Approximate values from a learned model for possibly hypothetical materials (not calculations).

## CaMnZrN3 (space group Cc)
ML-r2SCAN results
saturation magnetisation μ_0M_s: 0.00 T